crystal  space group  method  remark  predicted band gap [eV]
Nd₂HfVO₆  C2/c  ML-HSE06 hybrid DFT  4f levels left out  2.74
KPtPaSe₃  Cmcm  ML-HSE06 hybrid DFT  -  1.24